Properties predicted by machine learning for real and hypothetical materials (not first-principles results)

C2/m MgMoO4(010) on P21/c Ca3WO6(001) / ML-r2SCAN+rVV10 (remark: this method failed a lab check) / work of separation: 1.15 J/m²
LaZn3In (P-6m2) / ML-DFT (r2SCAN) / estimated band gap: 0.00 eV
FeBa<sub>2</sub>H<sub>6</sub> (#225) / ML-DFT (r2SCAN) (remark: without LO-TO splitting) / highest zone-center phonon frequency: 1594 cm-1
MnKRb<sub>2</sub>F<sub>6</sub> (#87) / ML-r2SCAN+U / shear modulus: 16.1 GPa
monolayer α-In2Se3 (octahedral In down) on TaN(100) / ML-r2SCAN+rVV10 with HSE06 band edges (remark: this method failed a lab check) / electron barrier: -0.29 eV
rhombohedral LaAlO<sub>3</sub>(01-12) grown on GdTaO<sub>4</sub>(001) / ML-r2SCAN+rVV10 (remark: this method failed a lab check) / work of separation: 1.74 J/m²
a-P<sub>42</sub>Se<sub>58</sub> / ML-r2SCAN+rVV10 (remark: a learned potential made the glass) / Young's modulus: 15.0 GPa
In<sub>0.0625</sub>Al<sub>0.9375</sub>Sb/AlSb interface (substrate: InAs<sub>0.75</sub>P<sub>0.25</sub>(110)) / ML-HSE06 + SOC (remark: this method failed a lab check) / electron barrier from the first layer into the second: 0.01 eV
Na3TiMn2TlS7 (R-3), (3-2-12) surface / ML-DFT (r2SCAN) / work function: 4.73 eV
TiN(001) on In2O3(11−20) (corundum structure) / ML-r2SCAN+rVV10 with HSE06 band edges / electron barrier: -0.74 eV
Rb2HgSe2 (C2/m) / ML-G0W0 with spin-orbit coupling / estimated band gap: 3.57 eV
a-As<sub>3</sub>Se<sub>31</sub>Te<sub>31</sub>Zn<sub>35</sub> / ML-r2SCAN+rVV10 (remark: a learned potential made the glass) / density: 5.11 g/cm³